Machine-learning estimates for known or invented materials.

Ca₄In₂S₂Se₅ in P4/mbm, tetragonal, at T = 300 K
functional: ML-r²SCAN+rVV10
frequency at 50% cumulative lattice thermal conductivity: 39 1/cm